Note: every value here is a machine-learned estimate of the named method's result; none was calculated or measured. Some random noise has been added.

Checked the ML-DFT (r2SCAN) work of separation for Au(111) on Re-terminated ReB$_{2}$(0001) with 9.8e14 Al atoms per square centimetre where the two meet (remark: not checked against measurements) and got 2.8 J/m^2.
With the ML-hybrid DFT (HSE06) functional, the incremental binding energy (separate cluster and interstitial minus the combined complex, all neutral) for the defect in Si-I made by adding one Fe atom in an interstitial position to a vacant site bordered by three Bi in substitutional positions works out to about 1.46 eV.
The short answer is that the ML-hybrid DFT (HSE06) overall cluster binding energy (all species neutral, positive when more stable than the fully separated parts) for a dopant-vacancy complex of composition Mg2TeV in diamond cubic Si (Fd-3m) is 6.6 eV.
[ML-r²SCAN+rVV10] The work of separation after relaxation for an interface holding H at a coverage of 0.29 ML between Rh(111) and α-cristobalite-type SiO$_{2}$(111) (remark: this method failed a lab check: a work of adhesion's change between two substrates) is about 0.75 J/m^2.
For Br on Si's site next to interstitial Hf in zinc-blende SiGe (F-43m, an ordered alloy), the binding energy (positive if they attract) (between neutral defects) expected from ML-hybrid DFT (HSE06) is 2.7 eV.
The ML-r²SCAN+rVV10 data give the relaxed separation work for Tl(0001) on β-gallia-type Ga$_{2}$O$_{3}$(100) with an amount of S equivalent to 1.36 ML where the two meet (remark: this method failed a lab check: a work of adhesion's change between two substrates) as 0.20 J/m^2.
Note that the ML-r²SCAN+rVV10 relaxed work of separation (cost per unit area of detaching the film, with the impurity on the more favourable face) for Mo$_{2}$C(111) coated with RuAl(110), with H at 1/2 monolayer coverage at the boundary (remark: this method has passed no lab check, and failed one on pairs that react) is 2.8 J/m^2.
Property: interfacial work of separation; system: Co(0001) in contact with TiN(110) across an interface containing 4.8 atoms of B per square nanometre (remark: this method has passed no lab check, and failed one on pairs that react); ML-r²SCAN+rVV10 value: 3.80 J/m^2.
For reference, the ML-r²SCAN+rVV10 relaxed interfacial work of separation for Ni(001) bonded to Mg-terminated KMgF$_{3}$(001) with 8.9 atoms of F per square nanometre in between (remark: this method failed a lab check: a work of adhesion's change between two substrates) is 0.6 J/m^2.
We consider a single Ga2V defect in diamond-cubic Ge after capturing one B atom in an interstitial position (remark: all defects neutral), for which the ML-hybrid DFT (HSE06) stepwise interstitial binding energy is 5.5 eV.
The ML-DFT (r2SCAN) data give the interfacial work of separation (both surfaces relaxed, impurity retained by the one that binds it more strongly) for Au(001) bonded to bixbyite-type In$_{2}$O$_{3}$(110) with 5.5 atoms/nm² of Si in between (remark: not checked against measurements) as about 1.17 J/m^2.
In the case of the Pd(111)/baddeleyite-type HfO$_{2}$(111) stack with C at a coverage of 0.87 ML between the layers (remark: this method failed a lab check: a work of adhesion's change between two substrates), the relaxed work of separation from ML-r²SCAN+rVV10 is 0.65 J/m^2.
The predicted association energy for neutral defects (energy released on pairing) for the Pd–Ag complex (PdGe–AgGe) in diamond-cubic Ge, using ML-hybrid DFT (HSE06), is 0.52 eV.
At the ML-hybrid DFT (HSE06) level, the binding energy E_b (neutral pair from neutral constituents, isolated defects minus complex) for an As dopant on an O site adjacent to interstitial H in bixbyite indium oxide is 0.77 eV.
For a system consisting of Ag(001) on HfSi(111) with 1.0e15 Zr atoms per square centimetre trapped beneath the film (remark: this method has passed no lab check, and failed one on pairs that react), the ML-r²SCAN+rVV10 interfacial work of separation (both surfaces relaxed, impurity retained by the one that binds it more strongly) is 2.84 J/m^2.
